These calculated values have been blurred a little, so none is exact.

Q: What is the approximate r2SCAN (VASP, relaxed) segregation energy from the bulk for P substituting for Si on the film side of the a-Ti0.50(Si,Ge)0.50/Si0.5Ge0.5 contact (site 9, coordinated to 4 Ti, 1 Ge and 1 Si, sample 6)? A: about -1.53 eV.
The segregation energy from the bulk that approximate r2SCAN (VASP, relaxed) assigns to the indium dopant replacing silicon at site 1 of plane 1, next to 1 Ti, 1 Ge and 3 Si atoms, at the interface between Si0.5Ge0.5 and amorphous Ti0.50(Si,Ge)0.50 (sample 17) is about -0.7 eV.
In approximate HSE06, the binding energy (positive if they attract) (between neutral defects) associated with the Be(C)–Si(C) complex in cubic diamond (carbon) is about 2.76 eV.
What does approximate HSE06 give for the binding energy (positive if they attract) (between neutral defects) of the N(S)–Re(Mo) complex in 2H-molybdenum disulphide (P63/mmc) (remark: the donor level of Re_Mo is probably too deep)? 1.55 eV.
Estimated binding energy (positive if they attract) (F_O(+1) + N_O(+4) → F_O–N_O(+5)) for the F(O)–N(O) complex in cubic yttria (Ia-3) (remark: F_O–N_O(+5) may not be converged) (approximate PBE0): -1.51 eV.
If you need the binding energy (positive if they attract) (between neutral defects) for Te on As's site next to Te on As's site in CuAu-I ordered InGaAs2 (P-4m2, an ordered alloy), approximate HSE06 gives -0.17 eV.
Here the conduction offset (film less substrate) for Cccm SrGa2Te4(010) on P-3m1 MgAl2C2(0001) is given by approximate r2SCAN+rVV10 with HSE06 band edges as -2.41 eV.
The approximate r2SCAN+rVV10 with HSE06 band edges data give the electron barrier from the lower sheet into the upper for WSeTe on PtSTe as about 0.3 eV.
For vacancy-assisted diffusion of substitutional molybdenum on ruthenium sites in hcp ruthenium metal, we find the approximate r²SCAN migration barrier (in all three dimensions) to be about 2.3 eV.
